# Learned estimates of DFT results for known or invented materials (not first-principles results)

With ML-r²SCAN, we obtain for the (01-1) face of Fe7O2F14 (#2) an ionization potential of 5.6 eV.
With ML-r2SCAN+rVV10, we obtain for the (110) face of Rb2P3 (#69) an ionization potential of 2.8 eV.